Output of a DFT surrogate for real and hypothetical materials

We ran ML-r2SCAN meta-GGA on Rb12Si3Ge2PdO18 in P1 and found that its effective mass of electrons is 14 m_e.
When monoclinic MnZnF₅ in P2₁/c is calculated with ML-r2SCAN+U, the effective mass of electrons is 5 m_e.
We ran ML-r2SCAN+rVV10 on rhombohedral iron disulphide in R3m and found that its effective mass of electrons is 1.3 m_e.
When cubic GaNaCs₂Cl₆ in Fm-3m is calculated with ML-r2SCAN+rVV10, the effective mass of electrons is 0.5 m_e.
When MgP in P21/c is calculated with ML-r2SCAN+rVV10, the effective mass of electrons is 0.4 m_e.
When monoclinic InBiNa₂O₄ in P2/m is calculated with ML-r2SCAN meta-GGA, the effective mass of electrons is 0.4 m_e.
We ran ML-r2SCAN+rVV10 on orthorhombic RbCsHBr₃ in Cmcm and found that its effective mass of electrons is 0.4 m_e.
We ran ML-r2SCAN meta-GGA on orthorhombic Mn₂HfErPSe₈ in Pnma and found that its effective mass of electrons is 1.0 m_e.
We ran ML-r2SCAN meta-GGA on BaNa2Ti3F16 in I4/mmm and found that its effective mass of electrons is 16 m_e.
We ran ML-r2SCAN+U on tetragonal ZrCuMgO₄ in I-4 and found that its effective mass of electrons is 5 m_e.
We ran ML-r2SCAN meta-GGA on Sr2BiNbO6 in R-3 and found that its effective mass of electrons is 0.8 m_e.
We ran ML-r2SCAN meta-GGA on orthorhombic Cu₂BaGeS₄ in I222 and found that its effective mass of electrons is 0.5 m_e.
We ran ML-r2SCAN meta-GGA on monoclinic PZT 75/25 in Cc and found that its effective mass of electrons is 1.3 m_e.
We ran ML-r2SCAN meta-GGA on tetragonal TlNa₂PS₄ in I4₁/a and found that its effective mass of electrons is 0.8 m_e.
When monoclinic ordered Ba₀.₅Ca₀.₅Cl₂ in P2/c is calculated with ML-r2SCAN+rVV10, the effective mass of electrons is 0.8 m_e.
When Sr2CaSnS4 in P2/m is calculated with ML-r2SCAN+rVV10, the effective mass of electrons is 0.4 m_e.